Estimates, from a fitted model

For each compound: ML-estimated volume per atom [Å^3]; ML-estimated Debye θ [kelvin]; ML-estimated Young's modulus E [gigapascals]; ML-estimated total thermal conductivity [W/(m K)]
K4Be0.99Zn0.01As2 (potassium beryllium zinc arsenide) is 34.4, 195, 19, 1.5
SrCdO2 (strontium cadmium oxide) is 14.75, 383, 140, 4.1
TlNaV2O6 (thallium sodium vanadium oxide) (#15) is 15.48, 278, 46, 1.4
NaCu3F6.17I0.83 is 13.80, 270, 49, 1.2
LiSrB5O9 is 10.26, 516, 90, 2.5
Na9BS6 is 21.7, 306, 35, 1.7
Li3TlF6 (lithium thallium fluoride) is 11.10, 344, 66, 1.9
C9PS is 12.90, 437, 60, 21
NiTaTe3 (nickel tantalum telluride) is 24.5, 171, 51, 1.7
H7C6SeBrCl2O3 is 13.33, 210, 14, 1.6
BaHo2CuS5 (barium holmium copper sulfide) (#62) is 22.7, 279, 90, 1.1
Rb2RuCl6 (rubidium ruthenium chloride) is 27.0, 155, 18, 0.8
Ce-Cu-Mg compound Ce23Cu7Mg4 is 29.2, 155, 37, 3.3
CsEu3F10 (cesium europium fluoride) is 15.79, 260, 66, 2.1
CaSe2 (calcium selenide) is 25.4, 267, 66, 2.1
Ag1.16Fe1.1446Cu0.0354Sb0.66O4 is 12.16, 371, 130, 2.7